# Output of a DFT surrogate for possibly hypothetical materials (not first-principles results)

formula	space group	system	theory	remark	result
a-Si₀.₇Sn₀.₂₄Ga₀.₀₆O₁.₉₇	-	-	ML-r2SCAN+rVV10	a learned potential made the glass	tensile modulus 68 GPa
amorphous Sn61Ca16P12La11 oxide	-	-	ML-r²SCAN	a learned potential made the glass	static dielectric constant 13.9
a-Ta₀.₅₅Al₀.₃₄La₀.₁₁O₂.₀₅	-	-	ML-r²SCAN	a learned potential made the glass	predicted band gap (tail states included) 3.82 eV
largely disordered CrZr/a-Al₂O₃	-	-	ML-r²SCAN	a learned potential made the glass	W_sep (unrelaxed) 3.99 J m⁻²
AgMg (110) on top of BaSO₄ (001) (baryte type)	-	-	ML-r2SCAN+rVV10 with HSE06 band edges	-	Schottky barrier height for electrons 2.89 eV
Mn2Cr2Cd2SbAs	P-1	-	ML-r²SCAN	-	predicted band-gap energy 0.00 eV
In0.5Ga0.5P/Al0.625Ga0.375As on GaAs(001)	-	-	ML-HSE06 + SOC	this method failed a lab check	CBO (Al₀.₆₂₅Ga₀.₃₇₅As − In₀.₅Ga₀.₅P) 0.15 eV
trigonal HgSc₇Br₁₂	P-3	-	ML-r2SCAN+rVV10	-	me* 4.0 m₀
cubic HfRhScSb	F-43m	-	ML-HSE	-	predicted band-gap energy 0.00 eV
largely disordered Sc₃Ni/a-Al₂O₃, with 4.5 O/nm² at the interface	-	-	ML-r²SCAN	a learned potential made the glass	W_sep (unrelaxed) 3.59 J m⁻²
monoclinic Rb₂Sb₂OF₁₀	P2/c	-	ML-r²SCAN	-	me* 0.85 m₀
Th2MnPt3Si4	P-4m2	Mn and Pt on each other's sites, charge: 0	ML-r²SCAN	-	defect formation energy E_form of a closely spaced antisite pair 0.39 eV
monoclinic VO(SO₄)	Cc	(010) slab	ML-r²SCAN	-	surface formation energy 0.72 J m⁻²
orthorhombic InGaAlAs₃	Imm2	substitutional Mg impurity at the In site	ML-DD-RSH-CAM	further charges may be stable	ε(0/-) − Ev 0.01 eV
F in the Mo matrix (T = 500 K)	-	-	ML-r²SCAN	-	grain-boundary segregation free energy ΔG_seg -2.70 eV
amorphous Al0.8Er0.2O1.5 on 4H-SiC	-	-	ML-r2SCAN with hybrid band edges	a learned potential made the glass; this method failed a lab check; 4f levels left out	electron tunneling barrier 0.90 eV
LaMnInO5	P321	-	ML-r2SCAN+U	-	formation energy from the elements -2.50 eV atom⁻¹
InZn/a-ZrO₂	-	-	ML-r²SCAN	a learned potential made the glass	W_sep (unrelaxed) 0.58 J m⁻²
tetragonal Na₂RbBa₂F₇(101) surface	P-42₁m	-	ML-r²SCAN	-	surface formation energy 0.43 J m⁻²
a-Y₀.₄₁Si₀.₃₂Al₀.₂₇O₁.₆₆	-	-	an ML model of a learned potential	-	volumetric mass density 3.75 g cm⁻³
tetragonal Sr₃Si₂O₇	I4/mmm	Srᵢ migration, ion charge: 2, path: the easiest	ML-r2SCAN on a learned potential's paths	-	migration barrier 1.43 eV
hexagonal La₃CSb	P6₃/mmc	-	ML-r²SCAN	-	shear modulus 26.2 GPa
Th3PN3	R-3	Th vacancy	ML-r2SCAN with HSE06 band edges	further charges may be stable	ε(0/-) − Ev 0.69 eV
hexagonal HgMoN₂(0001) surface	P6₃/mmc	-	ML-r²SCAN	-	surface formation energy 0.78 J m⁻²